Rough figures, taken from calculations and perturbed at random

| Formula | Space group | Case | Method | Remark | Result |
|---|---|---|---|---|---|
| monoclinic HfO2 | - | complex of one F atom in place of a host O atom and one Al atom in place of a host Hf atom at nearest-neighbour separation | approximate HSE06 | - | reaction energy gain for Al_Hf(-1) + F_O(+1) → Al_Hf–F_O(0) 0.75 eV |
| monoclinic ZrO2 | - | C on O's site next to N on O's site | approximate HSE06 | C_O–N_O(+7) may not be converged; C_O(+6) may not be converged; a level of C_O–N_O may be missing | binding energy (positive if they attract) (C_O(+6) + N_O(+1) → C_O–N_O(+7)) 0.27 eV |
| HfZrO4 | Pc | 1NN complex of La at a site normally held by Hf with C substituting for O, an ordered alloy | approximate HSE06 | - | neutral-state association energy 3.24 eV |
| α-quartz SiO2 | - | complex of Ga on the Si site and Mg substituting for Si | approximate HSE06 | Ga_Si–Mg_Si(-3) may not be converged | binding energy (attraction positive) for Ga_Si(-1) + Mg_Si(-2) → Ga_Si–Mg_Si(-3) -2.22 eV |
| wurtzite GaN | - | nearest-neighbour pair of Cd substituting for Ga and a vacancy on the Ga sublattice | approximate HSE06 | Cd_Ga–v_Ga can rearrange into a lower defect | association energy for Cd_Ga(-1) + v_Ga(-1) → Cd_Ga–v_Ga(-2) 0.2 eV |
| diamond cubic Si | Fd-3m | V_Si-V_Si pair | approximate HSE06 | - | binding energy (positive if they attract) (Fermi level at mid-gap) 2.32 eV |
| bixbyite In2O3 | - | Mg on In's site next to Si on In's site | approximate HSE06 | the host may rearrange around Mg_In–Si_In(+2); the host may rearrange around Mg_In(+1) | energy gain upon Mg_In(+1) + Si_In(+1) → Mg_In–Si_In(+2) 0.5 eV |
| h-BN | P63/mmc | H_i defect as a nearest neighbour of substitutional Mg on the B site | approximate HSE06 | - | complex binding energy for total charge +1 2.34 eV |
| α-Al2O3 | R-3c | Si on Al's site next to a vacancy of Al | approximate HSE06 | Si_Al–v_Al can rearrange into a lower defect; v_Al can rearrange into a lower defect | complex binding energy for total charge -2 1.83 eV |
| wurtzite AlN | - | Li_Al-V_N complex | approximate HSE06 | - | binding energy (positive if they attract) (Li_Al(0) + v_N(+2) → Li_Al–v_N(+2)) 2.89 eV |
| 4H-SiC | - | Al on Si's site next to Si on C's site | approximate HSE06 | Al_Si–Si_C(+5) may not be converged | charge-conserving binding energy for Al_Si(0) + Si_C(+1) + 4 h⁺ → Al_Si–Si_C(+5) 1.14 eV |
| rock-salt MgO | - | nearest-neighbour configuration of one Al atom in place of a host Mg atom and one B atom in place of a host Mg atom | approximate HSE06 | Al_Mg–B_Mg can rearrange into a lower defect | binding energy (positive if they attract) (Al_Mg(+1) + B_Mg(+1) → Al_Mg–B_Mg(+2)) 0.34 eV |
| zinc-blende GaP | F-43m | complex of magnesium on the gallium site and zinc substituting for gallium | approximate HSE06 | - | energy lowering upon pairing, Mg_Ga(-1) + Zn_Ga(-1) → Mg_Ga–Zn_Ga(-2) -0.35 eV |
| wurtzite ZnO | - | F replacing an O atom beside Ag in place of one Zn atom | approximate HSE06 | - | binding energy (Fermi level at mid-gap) 0.99 eV |
| diamond | - | first-neighbour pair formed by O at a site normally held by C and the Mg_C substitutional defect | approximate HSE06 | - | binding energy (attraction positive) for Mg_C(0) + O_C(0) → Mg_C–O_C(0) 6.37 eV |
| β-Si3N4 | P63/m | nearest-neighbour pair of a single N vacancy and a single O atom replacing N | approximate HSE06 | the host may rearrange around O_N(0) | defect-pair binding energy for O_N(0) + v_N(-1) → O_N–v_N(-1) 1.55 eV |